Neither calculated nor measured, every value below is a machine-learned model's estimate of what the named method would find. Some random noise has been added.

The ML-predicted HSE06 number for the defect-pair binding energy of a single Au atom replacing Si next to the Na_i defect in Si (remark: all defects neutral) is about 1.2 eV.
With ML-predicted HSE06, the neutral-state binding energy for the first-neighbour pair formed by Mn substituting for Ge and Sn on the Ge sublattice in germanium is 0.2 eV.
The binding energy (energy released when two neutral defects form a neutral pair) obtained with ML-predicted HSE06 for Zr substituting for Si with an interstitial B atom as its nearest neighbour in silicon is 3.7 eV.
Checked the ML-predicted HSE06 incremental interstitial binding energy for the complex formed when Co at an interstitial site joins the Be4V complex in silicon (remark: all defects neutral) and got 1.6 eV.
When one Cr atom in an interstitial position attached to a complex of one vacancy and one Be on adjoining lattice sites in Si (Fd-3m) (remark: all defects neutral) is treated with ML-predicted HSE06, the interstitial-to-cluster binding energy is 2.67 eV.
Question: For F at a site normally held by Si as a nearest neighbour of Hf on the Si sublattice in SiGe (F-43m), what is the neutral-pair binding energy (positive when the pair is more stable than its separate neutral parts) in ML-predicted HSE06? Answer: 1.7 eV.
Modelling one H atom in an interstitial position held at a vacant site bordered by four Sn in substitutional positions in silicon with ML-predicted HSE06, one finds that the capture energy (drop in energy on adding one neutral interstitial to the neutral cluster) is 1.3 eV.
For reference, the ML-predicted HSE06 pair stabilization energy (energy saved by combining two neutral defects into a neutral complex) for a complex of the Fe_i defect and Ca on the Ge sublattice at nearest-neighbour separation in SiGe, ordered as zinc blende (the real alloy is random) is 2.5 eV.
The ML-predicted HSE06 value of the defect-defect binding energy for the Sb-on-Si substitution with the Nb-on-Si substitution as its nearest neighbour in silicon (remark: all defects neutral) is about 0.9 eV.
Going by ML-predicted HSE06, the binding energy (neutral pair relative to its separate neutral parts, positive if bound) for the 1NN complex of substitutional Co on the Si site with one Mn atom in place of a host Si atom in SiGe (F-43m) should be 0.5 eV.
Entry for an extra B atom between lattice sites and the Mn_i defect in adjacent positions in the SiGe, ordered as zinc blende (the real alloy is random) lattice: ML-predicted HSE06 neutral-pair binding energy = 2.3 eV.
ML-predicted HSE06 binding energy (separated minus paired, all defects neutral) for one Nb atom in an interstitial position and a single S atom replacing Si in adjacent positions in the SiGe, ordered as zinc blende (the real alloy is random) lattice: about 1.57 eV.
Applied to the Ru_i defect added to the Te4V cluster in silicon (remark: all defects neutral), ML-predicted HSE06 gives the binding energy of the added interstitial as about 0.3 eV.
